Compound	Symmetry	Method	Result
Cr9Si5	P-3m1	ML-r2SCAN	intraband plasma energy at the r2SCAN level 1.68 eV
orthorhombic Sr2InSi2	Cmmm	ML-r2SCAN	Drude plasma frequency 4.09 eV
tetragonal SrYZn9In5Pd	P4mm	ML-r2SCAN	Drude plasma frequency 4.66 eV
InBi3SbS2	P3m1	ML-r²SCAN+rVV10	Drude plasma frequency 2.46 eV
orthorhombic Pd6HfZn5	Immm	ML-r2SCAN	Drude plasma frequency 4.57 eV
monoclinic Au3Bi8S13	C2/m	ML-r²SCAN+rVV10	Drude plasma frequency 1.81 eV
orthorhombic Ba2Ni7P4	Pmn21	ML-r2SCAN	Drude plasma frequency 1.99 eV
Sr5Al10Zn5Cu6	P-3m1	ML-r2SCAN	Drude plasma frequency 4.02 eV
orthorhombic ordered Ba0.5Sr0.5AlInGe6	Cmmm	ML-r2SCAN	Drude plasma frequency 2.61 eV
rhombohedral BaYNiFe	R3m	ML-r²SCAN+rVV10	Drude plasma frequency 2.19 eV
hexagonal TaCrMnC2P	P63mc	ML-r2SCAN	Drude plasma frequency 1.88 eV
tetragonal BaAg6Zn2	P4/mmm	ML-r2SCAN	Drude plasma frequency 5.47 eV